Calculated results with some random noise added

formula, symmetry, case, theory, remark, result
monoclinic HfO2, P21/c, La on Hf's site next to interstitial F, approximate HSE, the host may rearrange around La_Hf–F_i(+1); a lower state of La_Hf–F_i(+1) may be missing; the host may rearrange around La_Hf(+2); F_i(+1) can rearrange into a lower defect; F_i can rearrange into a lower defect, association energy for Fermi level at the host's own trapped hole's level (positive if bound) 2.1 eV
alpha-Al2O3, -, V_Al-Y_Al, approximate HSE, Y_Al–v_Al can rearrange into a lower defect; v_Al can rearrange into a lower defect, "association energy for n-type limit, EF = Ec (positive if bound) 0.77 eV"